Surrogate-model predictions

{"formula": "F-43m AlAs(110) on F-43m GaP(110)", "xc": "surrogate r2SCAN+rVV10", "work of separation [J/m²]": 2.08}
{"formula": "Ag(001) on Mo-ended SrMoO3(001) (cubic perovskite structure)", "xc": "surrogate r2SCAN+rVV10", "remark": "this method has passed no lab check, and failed one on pairs that react", "work of separation [J/m²]": 1.27}
{"formula": "arsenic telluride (100) [C2/m]/praseodymium oxyiodide (001) [P4/nmm]", "xc": "surrogate r2SCAN+rVV10", "work of separation [J/m²]": 0.16}
{"formula": "barium (110)/Sr-terminated strontium hafnate (101) (orthorhombic perovskite structure) interface", "xc": "surrogate r2SCAN+rVV10", "remark": "this method failed a lab check: a work of adhesion's change between two substrates", "work of separation [J/m²]": 0.87}
{"formula": "platinum monogermanide (001) [Pnma]/calcium chloride (010) [Pnnm]", "xc": "surrogate r2SCAN+rVV10", "remark": "this method failed a lab check: work of separation", "work of separation [J/m²]": 0.34}
{"formula": "platinum ditelluride (0001) [P-3m1]/magnesium oxide (100) [Fm-3m]", "xc": "surrogate r2SCAN+rVV10", "remark": "this method failed a lab check: work of separation", "work of separation [J/m²]": 0.35}
{"formula": "NdHg (100) [Pm-3m]/diiridium phosphide (110) [Fm-3m]", "xc": "surrogate r2SCAN+rVV10", "work of separation [J/m²]": 3.78}
{"formula": "tungsten carbide (10-10) [P-6m2]/LiZn (100) [Fd-3m]", "xc": "surrogate r2SCAN+rVV10", "work of separation [J/m²]": 2.63}
{"formula": "indium (110) [I4/mmm]/titanium ditelluride (0001) [P-3m1]", "xc": "surrogate r2SCAN+rVV10", "work of separation [J/m²]": 0.51}
{"formula": "barium (110)/titanium carbide (001) (rock salt structure) interface", "xc": "surrogate r2SCAN+rVV10", "remark": "this method has passed no lab check, and failed one on pairs that react", "work of separation [J/m²]": 1.38}
{"formula": "copper (111) [Fm-3m]/manganese(II) fluoride (101) [P4_2/mnm]", "xc": "surrogate r2SCAN+rVV10", "remark": "this method failed a lab check: work of separation", "work of separation [J/m²]": 0.7}
{"formula": "Pm-3m MgAu(111) on P63/mmc MnTe(0001)", "xc": "surrogate r2SCAN+rVV10", "remark": "this method failed a lab check: work of separation", "work of separation [J/m²]": 1.05}
{"formula": "titanium monoxide (20-1) [C2/m]/AuSn (0001) [P6_3/mmc]", "xc": "surrogate r2SCAN+rVV10", "work of separation [J/m²]": 2.5}
{"formula": "copper(II) sulfide (0001) [P6_3/mmc]/sodium phosphide (10-10) [P6_3/mmc]", "xc": "surrogate r2SCAN+rVV10", "remark": "this method failed a lab check: work of separation", "work of separation [J/m²]": 0.84}
{"formula": "titanium disilicide (010) [Cmcm]/ruthenium aluminide (111) [Pm-3m]", "xc": "surrogate r2SCAN+rVV10", "work of separation [J/m²]": 5.7}
{"formula": "vanadium (110) [Im-3m]/zinc rhodium oxide (110) [Fd-3m]", "xc": "surrogate r2SCAN+rVV10", "remark": "this method failed a lab check: work of separation", "work of separation [J/m²]": 5.37}